Machine-learning estimates, not calculations

{"formula": "aluminum nitride", "case": "Ta–vacancy complex (Ta_Al–V_Al)", "xc": "ML-DFT-HSE06", "pairing energy for neutral pair from neutral constituents (isolated defects minus complex) [eV]": 6.37}
{"formula": "2H-molybdenum disulfide", "sg": "P6₃/mmc", "case": "P–Si complex (P_Mo–Si_Mo)", "xc": "estimated DFT-HSE06", "remark": "shallow levels aren't counted", "acceptor ionization energy (-/0) [eV]": 0.24}